These calculated values have been blurred a little, so none is exact

approximate HSE06 predicts that substitutional In on the Zn sublattice next to a V_Zn vacancy in zinc-blende ZnSe [F-43m] (remark: the host may rearrange around In_Zn–v_Zn(+1)) has a position of the +1/0 level above the VBM of -0.05 eV.

approximate r2SCAN gives interstitial Mo carrying total charge 0 in silicon (remark: At the highest saddle the closed shell isn't the lowest electronic state; If the spin changes on the way, to 2 unpaired electrons, the barrier in r2SCAN could be as low as 2.26 eV; If the spin changes on the way, to 2 unpaired electrons, the barrier in HSE06 could be as low as 2.20 eV; If the spin changes on the way, to 4 unpaired electrons, the barrier in r2SCAN in the smaller cell could be as low as 2.32 eV) an activation energy for migration (in all three dimensions) of 2.2 eV.

approximate HSE06 gives a single C interstitial next to a single P atom replacing C in 4H-SiC an association energy for P_C(+1) + C_i(0) → P_C–C_i(+1) of -0.17 eV.

approximate HSE06 gives a complex of B at a Si site and C in place of one Si atom in α-quartz SiO2 a 0/-1 level relative to the VBM of 3.33 eV.

approximate HSE06 gives Mg in place of one Al atom paired with a missing N atom in wurtzite AlN [P63mc] a complex binding energy for total charge -1 of 0.4 eV.

approximate HSE06 predicts that the H_i-O_i complex in beta-Si3N4 (remark: the host may rearrange around H_i–O_i(-1)) has a ε(+1/-1) above the valence band maximum of 0.91 eV.

approximate HSE06 gives Mg on Al's site next to N on O's site in α-Al2O3 a (+1/0) level measured from the valence band maximum of 1.6 eV.

approximate HSE06 gives diffusing Si interstitials in the +2 charge state in zinc-blende CdTe a long-range migration barrier (in all three dimensions) of 0.83 eV.